Learned estimates of DFT results for possibly hypothetical materials (not simulated directly):

Crystal, Symmetry, System, Method, Surface formation energy [J m⁻²]
Co9MnY18Ge2, Cmmm, (021)-oriented surface, ML-r²SCAN, 1.18
In3BeAs3Te, Pmn21, (110)-oriented surface, ML-r²SCAN, 0.47
AuTc3, Pmmn, (001)-oriented surface, ML-r²SCAN, 1.87
Sc5Pt6Sn, Immm, (100) surface, ML-r²SCAN, 1.25
InCuRa2O3S, P4/nmm, (100)-oriented surface, ML-r²SCAN, 0.69
Tl4SrBaK4Te6, Pm, (010)-oriented surface, ML-r²SCAN, 0.24
Si7O4N6, Cmc21, (110)-oriented surface, ML-r²SCAN, 2.12
AlRh3Sn2, R-3m, (10-11)-oriented surface, ML-r2SCAN+rVV10, 1.65